Q: What does ML-r2SCAN give for a TiGa$_{3}$/GaN (10$\bar{1}$0) Schottky junction?
A: The interface energy is 1.21 J m-2.

Q: What does ML-r2SCAN give for VAu2 on c-BN(001)?
A: The interface energy is 3.78 J m-2.

Task: estimate the ML-r2SCAN result for a ZrGe$_{2}$/AlGaN$_{2}$ (10$\bar{1}$0) Schottky junction.
Answer: interface energy 0.94 J m-2

Q: What does ML-r2SCAN give for a Rh$_{2}$Si/GaP (110) Schottky junction?
A: The interface energy is 0.79 J m-2.

Task: estimate the ML-r2SCAN result for an ErGa$_{2}$/InP (110) Schottky junction.
Answer: interface energy 0.11 J m-2

Q: What does ML-r2SCAN give for ScRu on GaAs(110)?
A: The interface energy is -0.44 J m-2.

Q: What does ML-r2SCAN give for a Sc$_{3}$CoC$_{4}$/AlGaN$_{2}$ (10$\bar{1}$0) Schottky junction?
A: The interface energy is 0.83 J m-2.

Q: What does ML-r2SCAN give for a Bi/ZnTe (110) Schottky junction?
A: The interface energy is 0.52 J m-2.